# Estimates from a network trained on simulations for materials that may not exist

We ran ML-optB86b-vdW on AgTa2S4 [P-3m1] and found that its formation energy from the elements is -0.95 eV/atom.